formula & symmetry & case & functional & mean lattice thermal conductivity with one isotope of each element at 300 K by the Boltzmann equation in r2SCAN [W/(m K)] \\
\hline
Cs4Na12Mg3ZnSb8 & P31m & temperature: 300 & ML-DFT (r2SCAN) & 0.7 \\